Estimates, from a fitted model

Columns: ML-estimated formation enthalpy [eV/at.]; ML-estimated average atomic volume [Å³]
CaO₃Th -3.74 15.24
OTh₃ -1.42 24.7
Bi₃Cl₄I₃S₃Th -1.03 30.4
O₅Rb₄U -2.47 20.3
Sn₃U₅ -0.29 26.3
PtTh₂TlZr -0.74 25.4
UAl2 -0.31 19.94
O₅PuSe -1.99 15.14
Ni₄Th (C2/m, no. 12) -0.38 14.50
Al₄Np -0.30 18.96
Y6UO12 -3.86 14.20
PuSe₃Sr -1.91 27.5
O₆ThZr₂ -3.92 12.94
Se₄SiTh -1.28 27.2
P63/mmc Th2Ca -0.04 34.6
BaF₇Pa -4.08 15.44